Compound  Symmetry  Case  Method  Remark  Defect formation energy of the +2 charge state for EF at the valence band edge [eV]
LiCuO  I4/mmm, tetragonal  N-on-O substitution, Δμ at the growth limit of lowest defect ΔHf  ML-r2SCAN with HSE06 band edges  further charges may be stable  3.99